Machine-learning estimates, not calculations

the AgMg(110)–LiCl(110) interface was studied in estimated r2SCAN+rVV10 (remark: this method failed a lab check: a work of adhesion's change between two substrates), where its interfacial cleavage energy equals 0.38 J/m².
the BaAg2(112)/CoPt(001) interface was studied in estimated r2SCAN+rVV10, where its work of separation (WoS) equals 2.44 J/m².
Within estimated r2SCAN+rVV10, the TaNi2(001)/HfRu(110) interface is found to have a work of separation (WoS) of 4.59 J/m².
Fddd TiSi2(010) on I4/mcm Ni2B(110) was studied in estimated r2SCAN+rVV10, where its work of separation (WoS) equals 4.33 J/m².
the NaScO2(10-14)/hexagonal CdSe(11-20) interface was studied in estimated r2SCAN+rVV10, where its work of separation (WoS) equals 0.34 J/m².
the Zn2SnO4(101) [spinel (111)]/Ba2TiO4(010) interface was studied in estimated r2SCAN+rVV10, where its work of separation (WoS) equals 1.75 J/m².
Within estimated r2SCAN+rVV10, Pm-3m VRh3(111) on Fm-3m Pt(100) is found to have a work of separation (WoS) of 4.82 J/m².
the NbGe2(10-10)/Sr2Ta2O7(010) interface was studied in estimated r2SCAN+rVV10 (remark: this method failed a lab check: work of separation), where its work of separation (WoS) equals 1.08 J/m².
the Ni3Si(100)/La2O2S(0001) interface was studied in estimated r2SCAN+rVV10 (remark: this method failed a lab check: work of separation), where its work of separation (WoS) equals 1.64 J/m².
Within estimated r2SCAN+rVV10, the NiB(010)/FeSe2(101) interface (remark: this method failed a lab check: work of separation) is found to have a work of separation (WoS) of 1.31 J/m².
the CaHCl(001)/PbS(100) interface was studied in estimated r2SCAN+rVV10, where its work of separation (WoS) equals 0.21 J/m².
the NdSe(100)/Ti2GaN(0001) interface was studied in estimated r2SCAN+rVV10, where its work of separation (WoS) equals 2.13 J/m².